Neural-network predictions for real and hypothetical materials (not simulated directly)

When CaMoO4 (P2/c) is calculated with ML-r2SCANh, the high-frequency dielectric constant is 4.01.
When CaZn2S3 (Cmcm) is calculated with ML-r2SCAN, the electronic part of the relative permittivity at the r²SCAN level is 4.96.
When Ba12LaHo2AlB12O36 (Cc) is calculated with ML-HSE06, the high-frequency dielectric constant is 3.06.
When AgAlTiO4 (I-4) is calculated with ML-HSE06, the high-frequency dielectric constant is 3.09.
We ran ML-r2SCANh on K2Nb3SbO11 (C2) and found that its high-frequency dielectric constant is 4.22.
When Ge3N4 (P6_3/m) is calculated with ML-HSE06, the high-frequency dielectric constant is 4.54.
We ran ML-HSE06 on Al11VGe6O31 (P-1) and found that its high-frequency dielectric constant is 3.35.
When Na3TeO4Cl (P4/nmm) is calculated with ML-HSE06, the high-frequency dielectric constant is 2.47.
When CsYTe2 (P-1) is calculated with ML-r2SCAN and r2SCAN+rVV10, the high-frequency dielectric constant is 5.72.
When Na3BeZn2P3 (P-3m1) is calculated with ML-r2SCAN, the electronic part of the relative permittivity at the r²SCAN level is 7.24.
When Cd3Se2Te (Cc) is calculated with ML-r2SCAN and r2SCAN+rVV10, the high-frequency dielectric constant is 6.99.
We ran ML-PBE0 on Ba3SrLa8F32 (P1) and found that its high-frequency dielectric constant is 2.46.
We ran ML-r2SCAN on Si2BP (Pna21) and found that its high-frequency dielectric constant is 11.2.
When Ca4Lu6Cd3Se15S (P2/c) is calculated with ML-r2SCAN and r2SCAN+rVV10, the high-frequency dielectric constant is 6.44.
When CdZn4Se4Te (Amm2) is calculated with ML-r2SCAN, the electronic part of the relative permittivity at the r²SCAN level is 6.73.
We ran ML-r2SCAN and r2SCAN+rVV10 on GaSiAsO5 (C2/c) and found that its high-frequency dielectric constant is 3.64.
We ran ML-r2SCAN on Sc2SiO5 (P4_32_12) and found that its high-frequency dielectric constant is 3.70.
When MnFe3Sc4O12 (P31m) is calculated with ML-r2SCAN+U and HSE06, the high-frequency dielectric constant is 4.88.
We ran ML-r2SCAN on CaZn4Se5 (Cmmm) and found that its high-frequency dielectric constant is 6.49.
When Fe2GeS4 (Pnma) is calculated with ML-r2SCAN and HSE06, the high-frequency dielectric constant is 6.84.
When Be3SSe2 (Cc) is calculated with ML-r2SCAN, the electronic part of the relative permittivity at the r²SCAN level is 5.42.
When Ba3Sr3Al4B2O15 (P2/c) is calculated with ML-r2SCAN, the electronic part of the relative permittivity at the r²SCAN level is 3.09.
We ran ML-r2SCAN on NdY3S6 (P2_1/m) and found that its high-frequency dielectric constant is 6.28.
When Tl2KBa2Te2O8(AsO4) (P-1) is calculated with ML-r2SCAN0, the high-frequency dielectric constant is 2.97.